Rough figures, taken from calculations and perturbed at random

{"formula": "zinc-blende ZnS", "case": "Al on Zn's site next to interstitial H", "xc": "approximate HSE06", "transition level above valence band (+2/0) [eV]": 1.2}